compound  space group  theory  ionic dielectric constant
SrO2C6  Fmm2  ML-r2SCAN  3.4